compound & symmetry & case & method & remark & result \\
\hline
SrPtGa4 & Cmcm & (100) surface & ML-r2SCAN & - & surface energy σ 0.88 J m-2 \\
MgMnSi₃C₂S₄ & #49 & - & ML-r2SCAN & without LO-TO splitting & highest optical phonon frequency at Γ 865 cm^-1 \\
La(111) deposited on ScPO₄(100) (zircon type) & - & - & ML-r2SCAN+rVV10 with HSE06 band edges & - & n-type SBH 1.34 eV \\
CaSnSe3 & R-3 & (01-12) surface, from the bulk band edges & ML-r2SCAN & - & ionization energy 5.83 eV \\
PdMo6Cd & I4/mmm & (116) surface & ML-r2SCAN & - & surface energy σ 2.36 J m-2 \\
Bi3(SeO3)4I & P63 & - & ML-HSE06 & - & estimated bandgap energy 4.22 eV \\
LiTb₂Ir₂ & #71 & - & ML-r2SCAN+rVV10 & - & shear modulus 35.6 GPa \\
Im3̄m Cr(100)/Pm3̄m KZnF₃(110) Schottky contact, coincidence cell 2 & - & - & ML-r2SCAN+rVV10 with HSE06 band edges & this method failed a lab check & n-type SBH 1.70 eV \\
SmUMn₂Co₂Si₂Ge₂ & #139 & - & ML-r2SCAN & - & bulk elastic modulus 106 GPa \\
Yb₄B₃C₂ & #63 & (001) surface & ML-r2SCAN & - & WF 2.91 eV \\
BeHgSb & F-43m & (331) surface & ML-r2SCAN & - & surface energy σ 0.23 J m-2 \\
Pd5ZnP & P4/mmm & (312) surface & ML-r2SCAN & - & WF 4.63 eV \\
ScTa₃Nb₃Co₂Pt & #147 & - & ML-r2SCAN & - & ρ(300 K) 89 μΩ-cm \\
AuSb(PO₄)₂ & #12 & - & ML-r2SCAN & - & formation enthalpy -1.74 eV atom⁻¹ \\
S₀.₅₁As₀.₄₉ glass & - & - & ML-r2SCAN+D3 & a learned potential made the glass & estimated E_g (without band tails) 1.94 eV \\
AgGa₂ & #13 & Ag/Ga site exchange, charge: 0 & ML-r2SCAN & - & E_f (close antisite pair) 0.11 eV \\